Estimates, from a fitted model

Similarly, the ML-estimated bulk modulus K of Si0.9Ge0.1O2 is 42 GPa.

Caption: In6NiS10 unit cell. ML-estimated elastic stiffness constant C44: 30.9 GPa.

The ML-estimated heat of formation of Ce3Ga lies near -0.39 eV per atom.

Hint: TaOsGe has an ML-estimated thermal conductivity of 4.87 W/mK.

We take the ML-estimated Poisson's ratio of CuZnAlSe3 to be 0.30.

The room-temperature ML-estimated forbidden gap of Sr5P4 is 1.5 electron-volts.

RbAuSnSe3: ML-estimated band-gap energy = 1.75 electron-volts

At ambient conditions the ML-estimated Debye temperature of Sm2Ti2S7 is 300 K.

Re: ML-estimated Debye temperature θ_D of Mo1.9Re3.1Si3
It's 350 K.

TbZnCo3O7 is associated with an ML-estimated bulk modulus of 214 GPa.

The room-temperature ML-estimated band gap of BaCeCuTe3 comes to 1.18 eV.

# room-temperature ML-estimated lattice thermal conductivity for Y2Pt2Ga
value = '2.8 W/(m K)'